Surrogate-model predictions for real and hypothetical materials (not simulated directly).

When triclinic Sc13Mg2 [P-1, triclinic] is calculated with ML-r2SCAN, the E_coh is 3.65 eV atom⁻¹. When monoclinic calcium peroxide [C2/c, monoclinic] is calculated with ML-r2SCAN, the speed of sound (longitudinal) is 7.34 km/s. When hexagonal Ag3CdGe2 [P-6m2, hexagonal] is calculated with ML-r2SCAN, the E_coh is 2.72 eV atom⁻¹. We ran ML-r²SCAN+rVV10 shifted to the HSE06 gap on C7H11ClLa2OP [C2] and found that its α at 589 nm (direct transitions only) is 0.0 per μm.